ML-r2SCAN+rVV10 gives Gd2Te3Si (P63/mmc) a volume magnetization μ0M of 0.000 T. ML-DFT-r2SCAN gives Zn₆Ga₅Al (C2/m) a single-crystal elastic constant C13 of 52 GPa. ML-r2SCAN+U gives MnV2O6 (C2/m) a θCW of 48 K. ML-r2SCAN+rVV10 shifted to the HSE06 gap predicts that RbC₄O₃SF₉ (P2₁/c) has a constringence of 82. ML-DFT-r2SCAN predicts that the point defect v_Sr× in SrIrAs₂ (Cmcm) has a net magnetic moment of the vacancy supercell relative to the pristine supercell of 0.001 Bohr magnetons. ML-DFT-r2SCAN predicts that Cu₄Bi₅Sc₂ (C2/m) has an unscreened plasma energy (minimum over polarisation directions) of 2.22 eV. ML-DFT-r2SCAN predicts that Ca₂ZnAlS₅ (Cmc2₁) has a vib. free energy (298 K) of -7 meV atom⁻¹. ML-r2SCAN+rVV10 gives CsZrHgSe₃ (P1̄) an electron effective mass along c of 1.04 mₑ. ML-r2SCAN+rVV10 and HSE06 gives MnBe8SnTe5Se5 (I-4) a wavenumber of the most intense infrared band of 455 cm⁻¹. ML-DFT-r2SCAN gives IrPd2Al2Bi (I4/mmm) an ε2^inter(1.25 eV) of 29.2. ML-r2SCAN+U gives MoNbVO₆ (P4₂nm) an ab-plane hole mass of 2.06 mₑ. ML-DFT-r2SCAN gives Sr₃Ag₂Al₉ (Immm) a position of the reflectivity dip of 620 nm.